Formula	Symmetry	System	Method	Isochoric heat capacity per unit volume [MJ/(m³ K)]
Li10SrSn12	No. 217	T = 300 K	ML-DFT-r2SCAN	1.61
CdRh2IrO6	No. 146	T = 300 K	ML-DFT-r2SCAN	2.81
Rh(VF4)2	C2/c	at 300 K	ML-r²SCAN+U	2.72
HfAl7Ni14Sb7SO43	No. 5	T = 300 K	ML-DFT-r2SCAN	2.87
Er2Be2GeO7	P-421m	at 300 K	ML-DFT-r2SCAN	2.65
PtSO4	C2221	at 300 K	ML-r²SCAN+U	1.96
NaYSiS4	No. 4	T = 300 K	ML-DFT-r2SCAN	1.60
AgScSeS	No. 9	T = 300 K	ML-DFT-r2SCAN	1.81
hexagonal samarium(III) phosphate	-	T = 300 K	ML-DFT-r2SCAN	1.93
Rb3Ta3O6(BO3)2	No. 189	T = 300 K	ML-DFT-r2SCAN	2.23
Hf3SnO8	No. 121	T = 300 K	ML-DFT-r2SCAN	2.79
VSe(PSe4)	No. 85	T = 300 K	ML-r²SCAN+rVV10	1.54
K4Ca3O5	No. 15	T = 300 K	ML-DFT-r2SCAN	1.93
AlGeTe	No. 156	T = 300 K	ML-r²SCAN+rVV10	1.36
LaZn4In7F24	No. 158	T = 300 K	ML-r²SCAN+U	2.59
Rb2BiCl5	No. 62	T = 300 K	ML-r²SCAN+rVV10	1.33